Estimates, from a fitted model

# ML-estimated volume per atom [Å³]; ML-estimated linear thermal expansion coefficient [ppm/K]; ML-estimated shear modulus [GPa]
InAsS4: 25, 13, 11.8
TiLi₃HO₄: 10.2, 17, 34.5
Re₃As₂C₁₀O₁₂: 17.3, 13, 10.8
Lu₀.₈₇Tb₀.₁₃PS₄: 23, 11, 18.8
BaRbCO₃F: 17.7, 20, 18.9
BaGe₆O₅Cl₂H₄: 17.1, 18, 15.4
AuSn₃: 25, 18, 16.7
Al4SnO8: 10.5, 5.1, 96
WRb₂I₆: 40, 33, 5.7
PTe4O14: 13.1, 10, 44.4
Ce₀.₇Yb₀.₃: 38, 15, 11.6
ZrBi₂O₅: 14.5, 10, 48.9
V₂Mn₂Sb₂P₆O₂₅: 12.5, 8, 42.4
CuLi₃S₈: 18.5, 19, 18.7
HfLa₃P₅: 22, 12, 48.2
NiGaO₂F₄: 11.5, 15, 35.2
Ag₂WH₆SeBr₃O: 17.0, 26, 7.3
CuAsAu: 16.7, 15, 25.2
TiNbCo [Pnma]: 15.0, 9, 66
PtCa: 21, 15, 32.0
Li1.6Ag0.4TmTa2O7: 11.6, 10, 65
Sr₀.₀₂Ca₁.₉₈N: 24, 18, 16.2
Ba(AlH)2 [P-3m1]: 18.5, 20, 35.2
Na₅Fe₄O₂N₄I: 15.9, 18, 28.2